Surrogate-model predictions

We ran ML-estimated HSE06 on Feᵢ migration in ZnTe [F4̄3m] (zinc-blende, charge state +3) and found that its migration barrier is 0.93 eV.
When diffusion of the Cd_Ga-V_Ga complex in GaSb [F4̄3m] (zinc-blende, charge state +2) is calculated with ML-r2SCAN, the migration barrier is 1.64 eV.
When Coᵢ migration in ZnSe [F4̄3m] (zinc-blende, charge state +1) is calculated with ML-predicted HSE06, the migration barrier is 0.44 eV.
We ran surrogate HSE06 on Mnᵢ migration in TaLiO₃ [R3c] (rhombohedral, charge state +1) and found that its migration barrier is 1.33 eV.
We ran surrogate HSE06 on diffusion of the H_Si-V_Si complex in SiC [P6₃mc] (4H, charge state -2) and found that its migration barrier is 4.64 eV.
We ran ML-estimated r2SCAN on Sc migration by the interstitial mechanism in CdTe [F-43m] (zinc-blende, charge +1) and found that its migration barrier is 0.84 eV.
We ran ML-r2SCAN on Nbᵢ migration in YOF [R3̄m] (rhombohedral, charge state +5) and found that its migration barrier is 2.57 eV.
We ran ML-predicted r2SCAN on diffusion of the Cl_O-V_O complex in TiO₂ [P4₂/mnm] (rutile, charge state +1) and found that its migration barrier is 2.5 eV.